Compound & Space group & System & Functional & Remark & Result \\
\hline
Al2Ag2Cu5 & P-1 & - & ML-DFT (r2SCAN) & - & plasma frequency 7.0 eV \\
β-Al1.5In0.25Ga0.25O3/β-Al0.5In0.25Ga1.25O3 heterostructure on β-Al0.25Ga1.75O3(001) & - & - & an ML model of a dielectric-dependent hybrid + spin-orbit coupling & this method failed a lab check & hole barrier from the first layer into the second -0.4 eV \\
Sn7Ag7Zn3Tl9Te4S14 & P21/c & - & ML-hybrid DFT (HSE06) & - & estimated band gap 1.2 eV \\
NbTaSe3 & P21/m & - & ML-DFT (r2SCAN) & without LO-TO splitting & top optical phonon 284 cm-1 \\
Fr2OSeCl4 & Cmcm & - & ML-hybrid DFT (HSE06) & - & estimated band gap 4.2 eV \\
glassy 58.2TiO2–26.2Ta2O5–15.6La2O3 (mol%) & - & - & ML-DFT (r2SCAN) & a learned potential made the glass & static dielectric constant 24 \\
NaNdW2O8 & I-4 & - & ML-DFT (r2SCAN) & - & mean linear thermal expansion at 300 K 13 ppm/K \\
NiSbSe & P213 & (100) surface & an ML model of the study of adsorption in HSE06 (starting from r²SCAN's structures) & - & adsorption energy of Cl by HSE06 -0.3 eV \\
a-Si25.5Ba7.7Na5.4O61.4 & - & - & ML-DFT (r2SCAN) & a learned potential made the glass & static dielectric constant 7.1 \\
caesium trifluoromethoxide (CsCOF3) & P21/c & - & ML-hybrid DFT (HSE06) & - & estimated band gap 8.5 eV \\
a-Ta26.5Ga2.9O70.6 & - & - & ML-r²SCAN+rVV10 & a learned potential made the glass & Young's modulus 90 GPa \\
a-Ta26.9Sr1.8Mg1.2O70.1 & - & - & ML-DFT (r2SCAN) & a learned potential made the glass & static dielectric constant 19 \\
Be4Mg3Te7 & P21 & iodine-on-tellurium substitution & ML-hybrid DFT (HSE06) & further charges may be stable & transition level above valence band (+1/0) 2.7 eV \\
RhPt2Nb12Pr & Pm-3 & - & ML-DFT (PBEsol) & - & shear modulus 77 GPa \\
Pm-3m YPt3(111)/P63cm YInO3(11-20) & - & - & ML-r²SCAN+rVV10 with HSE06 band edges & this method failed a lab check & electron barrier 0.4 eV \\
MgSi2HgS3O3 & P2221 & lithium-on-mercury substitution & ML-hybrid DFT (HSE06) & further charges may be stable & transition level above valence band (0/-1) 0.7 eV \\
strontium selenite (SrSeO3) & P21/m & gadolinium-on-strontium substitution & ML-r²SCAN with HSE06 band edges & further charges may be stable; 4f levels left out & transition level above valence band (+1/0) 3.6 eV \\
NiSb2/In2AsP(001) stack & - & - & ML-r²SCAN with HSE06 band edges & this method failed a lab check & electron barrier 0.1 eV \\
C24H28Ni2 & P63/m & temperature: 300 & ML-DFT (r2SCAN) & - & mean lattice thermal conductivity with one isotope of each element at 300 K by the Boltzmann equation in r2SCAN 1.9 W/(m K) \\
Sc5SiSb4 & Cmcm & - & ML-DFT (r2SCAN) & - & estimated band gap 0.0 eV \\
InAlN (18.75% In)/InAlN (6.25% In) heterostructure on GaN(10−10) & - & - & ML-HSE06 + spin-orbit coupling & this method failed a lab check & hole barrier from the first layer into the second 0.2 eV \\
K2TeI2Cl4 & I4/m & Cl vacancy, in the growth that favours it most & ML-r²SCAN+rVV10 with HSE06 band edges & further charges may be stable & formation energy with Fermi level in mid gap 0.9 eV \\
LaOI (2L) & - & - & ML-r²SCAN+rVV10 & this method failed a lab check & work of separation 0.26 J/m² \\
Bi2Ir4La3Sb2 & I41md & - & ML-DFT (r2SCAN) & - & energy of formation -0.7 eV/atom \\
CoK2CsO2 & R-3 & - & ML-DFT (r2SCAN) & - & hole mass 21 m_e \\
CuAu(101) on Ga-ended Ti2GaC(0001) (211 MAX structure) & - & - & ML-r²SCAN+rVV10 & this method failed a lab check & work of separation 2.7 J/m² \\
Cs2Y2Ge3Te9 & Pnma & - & ML-DFT (r2SCAN) & - & shear modulus 10 GPa \\
Sr0.5Pb0.5Ti0.75Ge0.25O3/LaScO3 heterostructure on LaAl0.25Sc0.75O3(001) & - & - & an ML model of a dielectric-dependent hybrid + spin-orbit coupling & this method failed a lab check & hole barrier from the first layer into the second 0.9 eV \\
Ca3CsSiAs & P-421m & - & ML-HSE06 with spin-orbit coupling where it matters, over all directions & - & mean electron mass 0.4 m_e \\
SnAg2BaTe3S & P1 & - & ML-hybrid DFT (HSE06) & - & estimated band gap 0.7 eV \\
LiNbO3 & Pbcm & - & ML-DFT (r2SCAN) & - & shear modulus 67 GPa \\
Ga2Hf2Mg & P4/mbm & - & ML-hybrid DFT (HSE06) & - & estimated band gap 0.0 eV \\